Surrogate-model predictions

When orthorhombic Nb2B3(010) with a monoclinic Nb6C5(110) overlayer is calculated with surrogate r²SCAN+rVV10, the W_sep is 3.51 J/m^2.
We ran surrogate r²SCAN+rVV10 on cubic Ir3Ge7(100) with a tetragonal TiGa3(001) overlayer and found that its W_sep is 2.65 J/m^2.